Estimated by a model fitted to DFT

According to surrogate r2SCAN+rVV10, TlF3(101)/SiO2(100) [P41212] has an ideal work of separation (W_sep) of 2.28 J m⁻².

At the surrogate r2SCAN+rVV10 level, Zn(0001)/ThIr5(10-10) shows an ideal work of separation (W_sep) of 3.49 J m⁻².

At the surrogate r2SCAN+rVV10 level, BaSnO3(110)/LaOF(100) shows an ideal work of separation (W_sep) of 1.78 J m⁻².

According to surrogate r2SCAN+rVV10, Ir(100)/ScTe(10-11) has an ideal work of separation (W_sep) of 4.15 J m⁻².

According to surrogate r2SCAN+rVV10, AlB2(0001)/BaAg2(011) has an ideal work of separation (W_sep) of 1.52 J m⁻².

According to surrogate r2SCAN+rVV10, Y5Ge3(0001)/fcc Co(111) has an ideal work of separation (W_sep) of 2.93 J m⁻².

According to surrogate r2SCAN+rVV10, Pm-3n V3Sb(110) on C2/m NbAs2(001) has an ideal work of separation (W_sep) of 4.94 J m⁻².

According to surrogate r2SCAN+rVV10, TiB2(10-12)/Ti3InN(110) has an ideal work of separation (W_sep) of 4.62 J m⁻².

At the surrogate r2SCAN+rVV10 level, IrO2(100)/SrZrN2(10-14) (remark: this method failed a lab check: work of separation) shows an ideal work of separation (W_sep) of 1.82 J m⁻².

According to surrogate r2SCAN+rVV10, Tm(10-11)/CsICl2(10-11) (remark: this method failed a lab check: work of separation) has an ideal work of separation (W_sep) of 2.81 J m⁻².

According to surrogate r2SCAN+rVV10, I41/amd YSi2(103) on I4/m Hf5Te4(110) has an ideal work of separation (W_sep) of 1.08 J m⁻².

According to surrogate r2SCAN+rVV10, LaPb3(110)/Rb2Se(111) (remark: this method failed a lab check: work of separation) has an ideal work of separation (W_sep) of 0.47 J m⁻².

According to surrogate r2SCAN+rVV10, ThSe2(001)/Cs2HgO2(101) has an ideal work of separation (W_sep) of 1.34 J m⁻².

At the surrogate r2SCAN+rVV10 level, P4/mmm TaRu(101) on Pm-3m LaMg(110) shows an ideal work of separation (W_sep) of 2.81 J m⁻².

According to surrogate r2SCAN+rVV10, Nb3Te(110)/PdCoO2(0001) has an ideal work of separation (W_sep) of 5.72 J m⁻².

At the surrogate r2SCAN+rVV10 level, Ta2GaC(0001)/TmMg(100) shows an ideal work of separation (W_sep) of 3.37 J m⁻².

At the surrogate r2SCAN+rVV10 level, MgAu(111)/MgBr2(0001) (remark: this method failed a lab check: work of separation) shows an ideal work of separation (W_sep) of 0.29 J m⁻².

At the surrogate r2SCAN+rVV10 level, CaMg2As2(0001)/BaMg2Sb2(0001) shows an ideal work of separation (W_sep) of 0.87 J m⁻².

According to surrogate r2SCAN+rVV10, P63/mmc Mo2GaC(0001) on Cmce CoGe2(201) has an ideal work of separation (W_sep) of 4.24 J m⁻².

At the surrogate r2SCAN+rVV10 level, LaPt2(100)/Ti2GaN(0001) shows an ideal work of separation (W_sep) of 3.82 J m⁻².

According to surrogate r2SCAN+rVV10, SrNbO3(101)/perovskite CaSnO3(010) (remark: this method failed a lab check: work of separation) has an ideal work of separation (W_sep) of 3.08 J m⁻².

At the surrogate r2SCAN+rVV10 level, BaCu2Se2(100)/FeAs2(010) shows an ideal work of separation (W_sep) of 1.16 J m⁻².

According to surrogate r2SCAN+rVV10, Ta3Al2C(100)/Ag(100) has an ideal work of separation (W_sep) of 2.56 J m⁻².

At the surrogate r2SCAN+rVV10 level, ScAl3(110)/CuInSe2(110) (remark: this method failed a lab check: work of separation) shows an ideal work of separation (W_sep) of 1.64 J m⁻².

According to surrogate r2SCAN+rVV10, LaRu2(111)/NdPt2(111) has an ideal work of separation (W_sep) of 3.72 J m⁻².

According to surrogate r2SCAN+rVV10, PdCoO2(0001)/LiZnN(110) (remark: this method failed a lab check: work of separation) has an ideal work of separation (W_sep) of 3.06 J m⁻².

According to surrogate r2SCAN+rVV10, MgAl2Se4(0001)/RbLuO2(10-14) has an ideal work of separation (W_sep) of 0.29 J m⁻².

According to surrogate r2SCAN+rVV10, C2/m Ni3Sn4(001) on Pm-3m YbIn(110) has an ideal work of separation (W_sep) of 2.07 J m⁻².

According to surrogate r2SCAN+rVV10, MoB2(10-11)/Cu2GeTe3(121) has an ideal work of separation (W_sep) of 2.2 J m⁻².

At the surrogate r2SCAN+rVV10 level, Mo3B2(201)/Rb2Te(110) (remark: this method failed a lab check: work of separation) shows an ideal work of separation (W_sep) of 0.95 J m⁻².

At the surrogate r2SCAN+rVV10 level, Ag(110)/ZnSnP2(110) (remark: this method failed a lab check: work of separation) shows an ideal work of separation (W_sep) of 1.47 J m⁻².

At the surrogate r2SCAN+rVV10 level, P-3m1 Ta2C(01-11) on Pnma TcP3(100) (remark: this method failed a lab check: work of separation) shows an ideal work of separation (W_sep) of 2.83 J m⁻².